{"compound": "non-crystalline W0.54Zr0.46O2.54", "method": "ML-r2SCAN with HSE06's shift", "remark": "a learned potential made the glass; this method failed a lab check", "estimated E_Tauc [eV]": 4.2}
{"compound": "non-crystalline AlLaSiTiOxNy (Al:La:Si:Ti = 47:27:17:9, O:N = 75:25)", "method": "ML-r2SCAN with HSE06's shift", "remark": "a learned potential made the glass; this method failed a lab check", "estimated E_Tauc [eV]": 4.0}
{"compound": "non-crystalline SiLaOxNy (Si:La = 76:24, O:N = 80:20)", "method": "ML-r2SCAN with HSE06's shift", "remark": "a learned potential made the glass; this method failed a lab check", "estimated E_Tauc [eV]": 5.4}
{"compound": "non-crystalline S16Sn77Ta7", "method": "ML-r2SCAN with HSE06's shift", "remark": "a learned potential made the glass; this method failed a lab check", "estimated E_Tauc [eV]": 0.5}
{"compound": "non-crystalline Ge32Sb11Te57", "method": "ML-r2SCAN with HSE06's shift", "remark": "a learned potential made the glass; this method failed a lab check", "estimated E_Tauc [eV]": 0.5}
{"compound": "non-crystalline Y0.47Si0.31Zr0.22O1.765", "method": "ML-r2SCAN with HSE06's shift", "remark": "a learned potential made the glass; this method failed a lab check", "estimated E_Tauc [eV]": 5.6}
{"compound": "non-crystalline Sb37Se29Te34", "method": "ML-r2SCAN with HSE06's shift", "remark": "a learned potential made the glass; this method failed a lab check", "estimated E_Tauc [eV]": 0.9}
{"compound": "amorphous Si60Sr17B16Al7 oxynitride with 62% N", "method": "ML-r2SCAN with HSE06's shift", "remark": "a learned potential made the glass; this method failed a lab check", "estimated E_Tauc [eV]": 4.7}
{"compound": "amorphous Si40Al36P24 oxide", "method": "ML-r2SCAN with HSE06's shift", "remark": "a learned potential made the glass; this method failed a lab check", "estimated E_Tauc [eV]": 7.0}
{"compound": "amorphous Hf54Al46 oxide", "method": "ML-r2SCAN with HSE06's shift", "remark": "a learned potential made the glass; this method failed a lab check", "estimated E_Tauc [eV]": 5.7}
{"compound": "amorphous Pt43Si25Mg17K15 oxide", "method": "ML-r2SCAN with HSE06's shift", "remark": "a learned potential made the glass; this method failed a lab check", "estimated E_Tauc [eV]": 3.9}
{"compound": "amorphous Si78Ti17B5 oxide", "method": "ML-r2SCAN with HSE06's shift", "remark": "a learned potential made the glass; this method failed a lab check", "estimated E_Tauc [eV]": 5.1}
{"compound": "amorphous Ge60Sc22Y18 oxide", "method": "ML-r2SCAN with HSE06's shift", "remark": "a learned potential made the glass; this method failed a lab check", "estimated E_Tauc [eV]": 4.9}
{"compound": "non-crystalline SnOxNy (O:N = 84:16)", "method": "ML-r2SCAN with HSE06's shift", "remark": "a learned potential made the glass; this method failed a lab check", "estimated E_Tauc [eV]": 2.1}
{"compound": "non-crystalline Al0.5Hf0.46Zr0.04O1.75", "method": "ML-r2SCAN with HSE06's shift", "remark": "a learned potential made the glass; this method failed a lab check", "estimated E_Tauc [eV]": 5.7}
{"compound": "amorphous La36Nb36Zr28 oxide", "method": "ML-r2SCAN with HSE06's shift", "remark": "a learned potential made the glass; this method failed a lab check", "estimated E_Tauc [eV]": 4.6}
{"compound": "non-crystalline Ge9Sb58Se33", "method": "ML-r2SCAN with HSE06's shift", "remark": "a learned potential made the glass; this method failed a lab check", "estimated E_Tauc [eV]": 0.4}
{"compound": "non-crystalline Zr0.43Ti0.38La0.19O1.905", "method": "ML-r2SCAN with HSE06's shift", "remark": "a learned potential made the glass; this method failed a lab check", "estimated E_Tauc [eV]": 4.4}
{"compound": "non-crystalline Ga11Ge23Te66", "method": "ML-r2SCAN with HSE06's shift", "remark": "a learned potential made the glass; this method failed a lab check", "estimated E_Tauc [eV]": 0.6}
{"compound": "non-crystalline SiBTiOxNy (Si:B:Ti = 58:33:9, O:N = 90:10)", "method": "ML-r2SCAN with HSE06's shift", "remark": "a learned potential made the glass; this method failed a lab check", "estimated E_Tauc [eV]": 4.5}
{"compound": "amorphous Sn51Al49 oxide", "method": "ML-r2SCAN with HSE06's shift", "remark": "a learned potential made the glass; this method failed a lab check", "estimated E_Tauc [eV]": 3.1}
{"compound": "non-crystalline AlCaOxNy (Al:Ca = 56:44, O:N = 85:15)", "method": "ML-r2SCAN with HSE06's shift", "remark": "a learned potential made the glass; this method failed a lab check", "estimated E_Tauc [eV]": 4.5}
{"compound": "non-crystalline Ge18Se82", "method": "ML-r2SCAN with HSE06's shift", "remark": "a learned potential made the glass; this method failed a lab check", "estimated E_Tauc [eV]": 1.7}
{"compound": "non-crystalline Ca0.42Zr0.28Ga0.26Y0.04O1.43", "method": "ML-r2SCAN with HSE06's shift", "remark": "a learned potential made the glass; this method failed a lab check", "estimated E_Tauc [eV]": 5.1}
{"compound": "amorphous Si54Zr20Sr18La8 oxide", "method": "ML-r2SCAN with HSE06's shift", "remark": "a learned potential made the glass; this method failed a lab check", "estimated E_Tauc [eV]": 5.9}
{"compound": "amorphous Te38Ti36Zr26 oxide", "method": "ML-r2SCAN with HSE06's shift", "remark": "a learned potential made the glass; this method failed a lab check", "estimated E_Tauc [eV]": 3.8}
{"compound": "non-crystalline Si0.75Ti0.19Na0.06O1.91", "method": "ML-r2SCAN with HSE06's shift", "remark": "a learned potential made the glass; this method failed a lab check", "estimated E_Tauc [eV]": 4.9}
{"compound": "amorphous Al61Y27Hf12 oxide", "method": "ML-r2SCAN with HSE06's shift", "remark": "a learned potential made the glass; this method failed a lab check", "estimated E_Tauc [eV]": 5.8}
{"compound": "amorphous N84La11Al5 oxynitride with 15% N", "method": "ML-r2SCAN with HSE06's shift", "remark": "a learned potential made the glass; this method failed a lab check", "estimated E_Tauc [eV]": 4.3}
{"compound": "non-crystalline Se54Si20Ti26", "method": "ML-r2SCAN with HSE06's shift", "remark": "a learned potential made the glass; this method failed a lab check", "estimated E_Tauc [eV]": 1.8}
{"compound": "amorphous Sc58N42 oxide", "method": "ML-r2SCAN with HSE06's shift", "remark": "a learned potential made the glass; this method failed a lab check", "estimated E_Tauc [eV]": 4.4}
{"compound": "non-crystalline SiBOxNy (Si:B = 66:34, O:N = 71:29)", "method": "ML-r2SCAN with HSE06's shift", "remark": "a learned potential made the glass; this method failed a lab check", "estimated E_Tauc [eV]": 5.5}